Machine-learning estimates, not calculations

Crystal  Symmetry  System  Functional  Remark  Result
rhombohedral LaAlO3  R-3c  complex of Sc substituting for La and Si on the Al site  ML-estimated HSE06  -  neutral binding energy 0.07 eV
HfO2  P21/c  interstitial Fe atoms carrying total charge 0, monoclinic  ML-predicted r2SCAN  -  activation energy for migration 2.32 eV
alpha-quartz silica  P3221, no. 154  defect pair of a F interstitial and a vanadium interstitial  estimated DFT-HSE06  -  pair binding energy for F_i′ + vanadium_i× ⇌ (F_i–vanadium_i)′ (isolated defects minus complex) 0.46 eV
corundum (Al2O3)  -  complex of lithium substituting for aluminum and the aluminum vacancy  ML-predicted HSE06  shallow levels aren't counted  ε(+1/0) measured down from the conduction band edge 7.04 eV
NiSi2  -  Bi_Si with a neighbouring V_Si, fluorite-type  ML-predicted r2SCAN  -  energy barrier for diffusion (excluding formation) 1.82 eV
litharge-type SnO  -  Li_Sn substitutional defect next to a single Sc atom replacing Sn  surrogate HSE06  -  binding energy (positive if they attract) (Fermi level at the valence band's top) 0.36 eV
hafnon, HfSiO4  -  nearest-neighbour pair of Te substituting for O and an extra Fe atom between lattice sites  ML-estimated HSE06  shallow levels aren't counted  ε(+2/+1) − E_V 2.91 eV
Sc<sub>2</sub>O<sub>3</sub>  #206  diffusion of interstitial vanadium, bixbyite, q = 0  ML-predicted HSE  -  migration barrier 1.82 eV
zinc-blende GaP  -  Be occupying one Ga site next to a single Cu interstitial  estimated HSE06  -  neutral binding energy 2.81 eV
zinc-blende AlAs  -  N occupying one As site and O substituting for As on neighbouring sites  surrogate HSE06  -  pair binding energy (N_As(0) + O_As(-1) → N_As–O_As(-1)) 0.36 eV
bixbyite Y2O3  -  nearest-neighbor pair of an O interstitial and a S atom occupying an O site  estimated HSE06  -  binding energy associated with S_O(+4) + O_i(0) → S_O–O_i(+4) 2.8 eV
3C-SiC  F-43m  Al on Si's site next to Mg on Si's site  estimated HSE06  -  binding energy of the -3 complex -1.03 eV
zinc-blende CdTe  F-43m  F at a site normally held by Te next to the C_i defect  surrogate HSE06  -  stabilization energy of the pair in F_Te(+1) + C_i(+2) → F_Te–C_i(+3) 0.09 eV
bixbyite In2O3  Ia-3  Ga substituting for In beside Ag in place of one In atom  ML-predicted HSE06  -  binding energy of the pair in charge state -1 0.24 eV
hexagonal La2O3  -  Ge_La substitution beside a B atom occupying a La site  ML-predicted HSE06  shallow levels aren't counted  transition level above valence band (-3/-5) 4.85 eV
InGaZnO4  P2/m  one Si atom in place of a host Zn atom paired with a single Mg atom replacing Zn at nearest-neighbour distance, an ordered alloy  surrogate HSE06  -  equilibrium binding energy at mid-gap 0.04 eV